ML-r2SCAN+rVV10 predicts that a Cu3Au (111) contact to MoS2 monolayer has a Wad (unrelaxed) of 0.84 J/m2.
ML-r2SCAN+rVV10 gives an Al (110) contact to α-In2Se3 monolayer (octahedral In down) a Wad (unrelaxed) of 1.70 J/m2.